At the ML-r2SCAN+rVV10 with HSE06 band edges level, rock-salt KH(110)/tetragonal ZnSiAs$_2$(110) shows a barrier height for holes going from KH to ZnSiAs$_2$ of -2.24 eV.
According to ML-DFT-r2SCAN, a neutral vacancy on the Y sublattice (VY) in As2 Y1 (C2/m, #12) (Y-rich) has an E$_f$ of 6.09 eV.